Rough figures, taken from calculations and perturbed at random.

We consider the LuIr₂ (111) (Fd-3m)/palladium (111) (Fm-3m) interface, for which the approximate r2SCAN+rVV10 interfacial work of separation is 4.83 J m⁻².
Checked the approximate r2SCAN+rVV10 interfacial work of separation for the dimolybdenum nitride (001) (I4₁/amd)/silver (100) (Fm-3m) interface and got 2.60 J m⁻².
Approximate r2SCAN+rVV10 predicts the interfacial work of separation for an indium (101) coating on lanthanum oxide (0001) (remark: this method failed a lab check: a work of adhesion's change between two substrates) to be about 1.5 J m⁻².
If you need the interfacial work of separation for Pa-3 PdSb2(100) on F-43m BP(100) (remark: this method failed a lab check: work of separation), approximate r2SCAN+rVV10 gives 2.32 J m⁻².
[approximate r2SCAN+rVV10] The interfacial work of separation for P63/mmc MoTe2(0001) on P21/c La2SiO5(10-1) is 0.25 J m⁻².
The table lists the approximate r2SCAN+rVV10 interfacial work of separation for a silver (111) coating on Ti-ended titanium silicon carbide (0001) as about 3.51 J m⁻².
For a system consisting of Ag(111) on MoB(110) (α-MoB structure), the approximate r2SCAN+rVV10 interfacial work of separation is about 2.13 J m⁻².
In approximate r2SCAN+rVV10, the interfacial work of separation associated with the SiC₂N₄ (111) (Pn-3m)/tungsten disulfide (0001) (P6₃/mmc) interface is about 0.5 J m⁻².
Approximate r2SCAN+rVV10 puts the interfacial work of separation for the Sr₃As₄ (110) (Fdd2)/indium nitride (11-20) (P6₃mc) interface at about 1.72 J m⁻².
Density functional theory with approximate r2SCAN+rVV10 puts the interfacial work of separation for the lanthanum monoselenide (100) (Fm-3m)/tungsten mononitride (10-10) (P-6m2) interface at about 2.6 J m⁻².
Method: approximate r2SCAN+rVV10; property: interfacial work of separation; structure: the Ca₂Pt₃O₈ (0001) (R-3m)/vanadium pentoxide (001) (P2₁/m) interface; value: about 0.75 J m⁻².
Q: What is the approximate r2SCAN+rVV10 interfacial work of separation for the ZnO₂H₂ (101) (P2₁2₁2₁)/indium oxide (100) (Ia-3) interface? A: about 1.31 J m⁻².
Evaluating the interfacial work of separation for a strontium (111) coating on Ga-ended Ti₂GaC (0001) with approximate r2SCAN+rVV10 gives 1.8 J m⁻².
Using approximate r2SCAN+rVV10, we find that the interfacial work of separation for P21/c Ba2Bi2O5(100) on P-3m1 HfS2(0001) is about 0.5 J m⁻².
For Pm-3m Sc3InN(111) on R3m MoS2(0001) (remark: this method failed a lab check: work of separation), the approximate r2SCAN+rVV10 interfacial work of separation is 2.22 J m⁻².
Evaluating the interfacial work of separation for Cu(001) on LaOBr(001) (matlockite structure) (remark: this method failed a lab check: a work of adhesion's change between two substrates) with approximate r2SCAN+rVV10 gives about 0.7 J m⁻².
